MoNi4Pd5 (space group P4/mmm) by ML-DFT-r2SCAN => states at Fermi level with spin-orbit coupling 1.05 per eV per atom
Eu5Ga2Sn3Au5 (space group P-1) by ML-DFT-r2SCAN => log moment slope with log volume 0.02
La5Sn4Au (space group P4/mmm) by ML-DFT-r2SCAN => longitudinal sound speed 3.46 km/s
Ti3WAs4 (space group Pm) by ML-DFT-r2SCAN => interband ε2 (2 eV) 17.9
full-Heusler LiIrGa2 by ML-r²SCAN+rVV10 => interband ε2 (0.75 eV) 26.3
In3Ca2 (space group P-3m1) by ML-DFT-r2SCAN => width of hyperbolic range 0.000 eV
film of M-fergusonite PrNbO4 (22-1) on monoclinic ZnGeO3 (11-1) by ML-r²SCAN+rVV10 => interface dipole -0.40 eV
film of cubic CsH (110) on tetragonal SnO2 (100) by ML-r²SCAN+rVV10 => interface dipole -2.88 eV
SrCeTeO8 (space group C2/c) by ML-r²SCAN with spin–orbit coupling => valence spin splitting 0.00 meV
Rb2Tl2SeS3 (space group C2) by ML-DFT-r2SCAN => formation energy with spin-orbit coupling -0.76 eV/atom
RhPt7 (space group Pmn21) by ML-DFT-r2SCAN => interband ε2 (5 eV) 4.61
CsKSe2O7 (space group P-1) by ML-DFT-r2SCAN => ionic permittivity 3.56
Sc4N2SeS2 (space group C2/m) by ML-r²SCAN+rVV10 shifted to the HSE06 gap => refractive index at long wavelengths 2.61
Zr7In3Sb3Ir15 (space group P-62m) by ML-DFT-r2SCAN => reflectance (550 nm) 51.2 %
YBi3Co4O12 (space group Im-3) by ML-r²SCAN+U => gap slope with pressure 3 meV/GPa
TaTiGe (space group P4/nmm) by ML-DFT-r2SCAN => states at Fermi level with spin-orbit coupling 0.463 per eV per atom